Calculated results with some random noise added

monoclinic ZrO2 in P21/c, Cl on the O site next to Si in place of one Zr atom; approximate HSE06; binding energy for Cl_O(+1) + Si_Zr(0) → Cl_O–Si_Zr(+1): 1.36 eV
zinc-blende CdTe, mobile interstitial Ge [+2]; approximate HSE06; migration barrier (in all three dimensions): 1.31 eV
wurtzite GaN in P63mc, one C atom in place of a host Ga atom directly beside one S atom in place of a host N atom; approximate HSE06; (+2/+1) level measured from the valence band maximum: 2.21 eV
InGaZnO4 in P2/m, Si_Ga-V_O pair, an ordered alloy; approximate HSE06; E_B (neutral): 0.65 eV
4H-SiC, first-neighbour pair formed by Sc substituting for Si and a single F interstitial; approximate HSE06; binding energy of the pair in charge state 0: 1.34 eV
polar orthorhombic HfO2, Sr on Hf's site next to Ta on Hf's site; approximate HSE06 (remark: some electrons of Sr_Hf–Ta_Hf(-5) may be the host's own; Sr_Hf–Ta_Hf(-5) may not be converged; some electrons of Ta_Hf(-3) may be the host's own); binding energy associated with Sr_Hf(-2) + Ta_Hf(-3) → Sr_Hf–Ta_Hf(-5): -0.32 eV
alpha-Al2O3 in R-3c, Ca on Al's site next to a vacancy of O; approximate HSE06; binding energy (positive if they attract) (Ca_Al(0) + v_O(+2) → Ca_Al–v_O(+2)): 1.67 eV
cubic GaAs, B on Ga's site next to a vacancy of Ga; approximate HSE06 (remark: B_Ga–v_Ga can rearrange into a lower defect); transition level above valence band (-2/-3): 0.57 eV
bixbyite In2O3, Ga_In substitution; approximate HSE06; location of ε(+1/0) above the valence band edge: 0.7 eV
silicon, N on the Si sublattice as a nearest neighbour of the Sb-on-Si substitution; approximate HSE06; charge-conserving binding energy for N_Si(-1) + Sb_Si(+1) → N_Si–Sb_Si(0): 0.99 eV
rhombohedral LaAlO3, N_O-V_O pair; approximate HSE06; binding energy (positive if they attract) (between neutral defects): 2.33 eV
HfZrO4 in Pc, complex of an yttrium atom occupying a hafnium site and a vacant oxygen site, an ordered alloy; approximate HSE06; reaction energy gain for Y_Hf(-1) + v_O(+2) → Y_Hf–v_O(+1): 0.53 eV
Si3N4 in P63/m, Ti_int^+2, β-phase, unpaired electrons: 2; approximate HSE06; migration enthalpy (along [0 0 1]): 1.02 eV
rutile GeO2 in P42/mnm, H at an interstitial site with the V_O defect as its nearest neighbour; approximate HSE06 (remark: the atom fills the vacancy); neutral complex dissociation energy: 1.38 eV
BN in F-43m, Mg in place of one B atom; approximate HSE06; ε(+1/0) − E_V: -0.13 eV
β-Ga2O3, Br_i in the -1 charge state; approximate r2SCAN (remark: In r2SCAN a form with the displaced host atom further from the guest, or the host further rearranged, lies up to 0.2 eV below the lowest compact form); energy barrier for diffusion (excluding formation) (along [0 1 0]): 0.52 eV
bulk 2H-WSe2, P on the Se site next to a missing W atom; approximate HSE06 (remark: P_Se–v_W can rearrange into a lower defect); binding energy (positive if they attract) (P_Se(-1) + v_W(0) → P_Se–v_W(-1)): 0.85 eV
wurtzite AlN in P63mc, Zn at an Al site beside Li substituting for Al; approximate HSE06; binding energy in the neutral charge state: 0.33 eV
bulk 2H-MoS2, vacancy on the molybdenum site; approximate HSE06 (remark: v_Mo(-3) may not be converged); -2/-3 thermodynamic level (from VBM): 1.3 eV
ZnO, interstitial Be in the +2 charge state, wurtzite; approximate r2SCAN; activation energy for migration (within the (0 0 1) plane): 0.55 eV
cubic Y2O3, Al_Y substitution beside aluminum substituting for yttrium; approximate HSE06; ε(0/-1) above the valence band maximum: 4.87 eV
ZrSiO4 in I41/amd, P on Si's site next to Y on Zr's site; approximate HSE06; binding energy (Fermi level at mid-gap): 0.68 eV
ZnS in F-43m, Ag migration by the interstitial mechanism, zinc-blende, charge +1; approximate HSE06; rate-limiting migration barrier (in all three dimensions): 0.15 eV
MgO, mobile interstitial Cr with charge +3, rock-salt, unpaired electrons: 3; approximate HSE06 (remark: 1 of the search's elastic bands or relaxations gave no result, which could hide a lower path; In r2SCAN a form with the displaced host atom further from the guest, or the host further rearranged, lies up to 0.8 eV below the lowest compact form); migration barrier (in all three dimensions): 1.34 eV